This document contains no calculations or measurements, only machine-learned estimates of what each named method would give. Some random noise has been added.

The segregation energy (energy change on moving the dopant from inside the semiconductor to its most stable interface site) for the Sn_Si substitutional defect at the interface that Si(001) forms with amorphous HfTiO4 (remark: an idealized interface; a learned potential made the glass), according to ML-r2SCAN, is -0.11 eV.
What does ML-r2SCAN give for the dopant segregation energy (best interface site relative to the semiconductor interior, negative if the interface is preferred) of one Sn atom in place of a host Si atom at the interface between Ta and Si(001) (remark: an idealized interface)? -0.4 eV.
ML-r2SCAN dopant segregation energy (best interface site relative to the semiconductor interior, negative if the interface is preferred) for an extra Cu atom between lattice sites at the boundary between SiGe(110) and a film of V3Ge (remark: an idealized interface): about -1.67 eV.
For the segregation energy of an interface between TaNi2 and Si(111) containing the Mo interstitial (remark: an idealized interface), ML-r2SCAN yields -2.8 eV.
Checked the ML-r2SCAN segregation energy (dopant energy at the best interface site minus that inside the semiconductor) for substitutional Sn at the Si(001) face beneath a layer of Ti2In5 (remark: an idealized interface) and got about -1.05 eV.
Next is Bi on the Si sublattice at the interface that Si(111) forms with VRh3 (remark: an idealized interface), where ML-r2SCAN puts the interface segregation energy (lowest-energy interface site minus semiconductor bulk site) at -0.7 eV.
The ML-r2SCAN value of the segregation energy per atom (most stable interface position minus a position inside the semiconductor) for B at an interstitial site at the boundary between Si(001) and a film of amorphous HfSiO4 (remark: an idealized interface; a learned potential made the glass) is -1.2 eV.
Density functional theory with ML-r2SCAN puts the interfacial segregation energy (energy at the preferred interface site, taking the semiconductor interior as zero) for Ni at an interstitial site where CuAl (relaxed from COD 9017528) meets Si(111) (remark: an idealized interface) at about -1.4 eV.
The value we adopt for the ML-r2SCAN best-site segregation energy (interface minus semiconductor interior) of an interstitial Zn atom located at the Si(001)/amorphous Ta0.7Ga0.3O2.2 boundary (remark: an idealized interface; a learned potential made the glass) is -0.90 eV.
